{"compound": "AlGaAs (Al content 62.5%)/AlGaAs (Al content 31.25%) heterojunction, coherently strained to (001)-oriented GaAs", "method": "ML-HSE06+SOC", "remark": "this method failed a lab check", "hole barrier from the first layer into the second [eV]": -0.18}
{"compound": "cubic copper tantalum selenide (110) on tetragonal copper indium diselenide (101), coincidence cell 2", "method": "ML-r2SCAN+rVV10", "remark": "this method failed a lab check", "work of separation [J/m²]": 0.65}
{"compound": "AlGa4Sb5", "space_group": "R3m", "method": "ML-DFT (r2SCAN)", "electronic permittivity by r2SCAN": 14.1}
{"compound": "crystalline AlCr electrode on hafnium oxide, with 4.5 O/nm² at the interface", "method": "ML-DFT (r2SCAN)", "remark": "a learned potential made the glass; this method failed a lab check", "effective work function [eV]": 3.74}
{"compound": "amorphous Ga2Hf2O7 on monolayer MoS2", "method": "ML-r2SCAN with hybrid band edges", "remark": "a learned potential made the glass; this method failed a lab check", "electron barrier [eV]": 1.48}
{"compound": "Nb2CuS4 bilayer", "method": "ML-r2SCAN+rVV10", "remark": "this method failed a lab check", "work of separation [J/m²]": 0.404}
{"compound": "SnRh2Sr2", "space_group": "Cm", "method": "ML-DFT (PBEsol)", "phonon-limited resistivity at 300 K [μΩ cm]": 52}
{"compound": "a-(SnO2)0.436(SiO2)0.291(Ga2O3)0.117(ZnO)0.156", "method": "ML-r2SCAN+rVV10", "remark": "a learned potential made the glass", "Young's modulus [GPa]": 100}
{"compound": "stannous telluride", "space_group": "Pnma", "system": "yttrium incorporated on the tin sublattice (YSn)", "method": "ML-hybrid DFT (HSE06)", "remark": "further charges may be stable", "transition level above valence band (+1/0) [eV]": 0.45}
{"compound": "RhFe21Mn2", "space_group": "Cm", "system": "iron vacancy diffusion, path: the easiest", "method": "ML-r2SCAN on a learned potential's paths", "migration barrier [eV]": 0.70}
{"compound": "copper (111) bonded to Al2SiO5 (001) (andalusite type)", "method": "ML-r2SCAN+rVV10 with HSE06 band edges", "electron barrier [eV]": 3.66}
{"compound": "cadmium (0001) bonded to Ti-terminated titanium silicon carbide (0001) (312 MAX type)", "method": "ML-r2SCAN+rVV10", "remark": "this method failed a lab check", "work of separation [J/m²]": 2.93}